Output of a DFT surrogate for materials that may not exist

[ML-HSE06 + SOC] interface of InxGa1−xSb (x = 0.4375) with InxAl1−xSb (x = 0.375), pseudomorphic on GaSb(001) (remark: this method failed a lab check): electron barrier from the first layer into the second = 0.57 eV
[ML-HSE06 + SOC] interface of In0.5625Al0.4375As0.0625Sb0.9375 with In0.0625Al0.75Ga0.1875As0.125Sb0.875, pseudomorphic on GaSb(001) (remark: this method failed a lab check): electron barrier from the first layer into the second = 0.20 eV
[ML-HSE06 + SOC] interface of In0.6875Al0.1875Ga0.125As with magnesium sulfide, pseudomorphic on GaAs(001) (remark: this method failed a lab check): electron barrier from the first layer into the second = 0.86 eV
[ML-HSE06 + SOC] interface of InAs1−xPx (x = 0.25) with In0.4375Al0.25Ga0.3125As0.4375Sb0.5625, pseudomorphic on InP(001) (remark: this method failed a lab check): electron barrier from the first layer into the second = 0.65 eV
[ML-HSE06 + SOC] interface of AlAs1−xSbx (x = 0.8125) with In0.125Ga0.875As0.5Sb0.5, pseudomorphic on In0.25Ga0.75Sb(001) (remark: this method failed a lab check): electron barrier from the first layer into the second = -0.88 eV
[ML-HSE06 + SOC] interface of In0.0625Al0.375Ga0.5625Sb with In0.3125Ga0.6875As0.3125Sb0.6875, pseudomorphic on CdTe(110) (remark: this method failed a lab check): electron barrier from the first layer into the second = -0.71 eV
[ML-HSE06 + SOC] In0.5Al0.5As/In0.375Al0.1875Ga0.4375Sb on GaAs0.357Sb0.643(001) (remark: this method failed a lab check): electron barrier from the first layer into the second = 0.33 eV
[ML-HSE06 + SOC] interface of CdxMg1−xS (x = 0.3125) with InxAl1−xAs (x = 0.6875), pseudomorphic on InAs(001) (remark: this method failed a lab check): electron barrier from the first layer into the second = -0.55 eV
[ML-HSE06 + SOC] interface of aluminum phosphide with AlxGa1−xAs (x = 0.6875), pseudomorphic on GaAs0.625P0.375(001) (remark: this method failed a lab check): electron barrier from the first layer into the second = 0.51 eV
[ML-HSE06 + SOC] interface of In0.3125Al0.125Ga0.5625As0.25P0.75 with gallium arsenide, pseudomorphic on GaAs(001) (remark: this method failed a lab check): electron barrier from the first layer into the second = -0.26 eV
[ML-HSE06 + SOC] interface of GaP1−xSbx (x = 0.1875) with AlAs1−xPx (x = 0.125), pseudomorphic on GaAs(001) (remark: this method failed a lab check): electron barrier from the first layer into the second = -0.15 eV
[ML-HSE06 + SOC] interface of In0.25Ga0.75As0.125P0.875 with HgxMg1−xS (x = 0.0625), pseudomorphic on Al0.9375Ga0.0625As(110) (remark: this method failed a lab check): electron barrier from the first layer into the second = 0.06 eV
[ML-HSE06 + SOC] interface of GaAs1−xSbx (x = 0.8125) with InxAl1−xAs (x = 0.5), pseudomorphic on GaAs(001) (remark: this method failed a lab check): electron barrier from the first layer into the second = -0.08 eV
[ML-HSE06 + SOC] interface of Si1−xSnx (x = 0.09375) with Si1−xGex (x = 0.3125), pseudomorphic on Si0.375Ge0.625(001) (remark: this method failed a lab check): electron barrier from the first layer into the second = 0.05 eV
[ML-HSE06 + SOC] interface of gallium phosphide with AlxGa1−xP (x = 0.8125), pseudomorphic on GaAs(001) (remark: this method failed a lab check): electron barrier from the first layer into the second = -0.25 eV
[ML-HSE06 + SOC] interface of InAs1−xPx (x = 0.625) with Al0.5Ga0.5As0.5Sb0.5, pseudomorphic on InAs(001) (remark: this method failed a lab check): electron barrier from the first layer into the second = 0.69 eV